A fitted model's guesses for materials that may not exist (not first-principles results):

At the ML-r2SCAN with HSE06 band edges level, Ti2AlC on a β-Ga2O3 (001) substrate (remark: this method failed a lab check) shows an n-SBH of -0.17 eV.
At the ML-r2SCAN with HSE06 band edges level, CaSi on an AlN (10-10) substrate (remark: this method failed a lab check) shows an n-SBH of 2.22 eV.
At the ML-r2SCAN with HSE06 band edges level, YIr2 on a β-Ga2O3 (001) substrate (remark: this method failed a lab check) shows an n-SBH of 0.19 eV.
At the ML-r2SCAN with HSE06 band edges level, Nb3Te on a 6H-SiC (0001) substrate (remark: this method failed a lab check) shows an n-SBH of 0.73 eV.
According to ML-r2SCAN with HSE06 band edges, Y2C on GaN(0001) (remark: this method failed a lab check) has an n-SBH of 0.87 eV.
According to ML-r2SCAN with HSE06 band edges, Hf2Ni on an α-Ga2O3 (0001) substrate (remark: this method failed a lab check) has an n-SBH of -0.10 eV.
At the ML-r2SCAN with HSE06 band edges level, LaH2 on Si(111) (remark: this method failed a lab check) shows an n-SBH of 0.23 eV.
According to ML-r2SCAN with HSE06 band edges, HfGa3 on a Si (001) substrate, with segregated Hf (remark: this method failed a lab check) has an n-SBH of 0.29 eV.
At the ML-r2SCAN with HSE06 band edges level, YGa2 on a Si (001) substrate, with segregated Hf (remark: this method failed a lab check) shows an n-SBH of 0.21 eV.
According to ML-r2SCAN with HSE06 band edges, WIr on an α-Ga2O3 (0001) substrate (remark: this method failed a lab check) has an n-SBH of 0.98 eV.
According to ML-r2SCAN with HSE06 band edges, TaCo3 on a ZnO (000-1) substrate (remark: this method failed a lab check) has an n-SBH of 0.07 eV.
According to ML-r2SCAN with HSE06 band edges, Dy on a β-Ga2O3 (100) substrate (remark: this method failed a lab check; 4f levels left out) has an n-SBH of 0.06 eV.
According to ML-r2SCAN with HSE06 band edges, YB2 on an α-Ga2O3 (0001) substrate (remark: this method failed a lab check) has an n-SBH of -0.01 eV.
According to ML-r2SCAN with HSE06 band edges, TiPdGe on a 3C-SiC (001) substrate (remark: this method failed a lab check) has an n-SBH of 0.33 eV.
According to ML-r2SCAN with HSE06 band edges, TiOs on ZnO(10-10) (remark: this method failed a lab check) has an n-SBH of -0.22 eV.
According to ML-r2SCAN with HSE06 band edges, VPt on a Si (001) substrate (remark: this method failed a lab check) has an n-SBH of 0.62 eV.